Output of a DFT surrogate for possibly hypothetical materials:

| crystal | space group | method | result |
|---|---|---|---|
| NaF (110) (rock salt type) covered by Ga (010) | - | ML-r²SCAN+rVV10 with HSE06 band edges | electron barrier 3.01 eV |
| Tl4V2S11 | P1 | ML-r²SCAN+rVV10 | hole mass 2.19 m_e |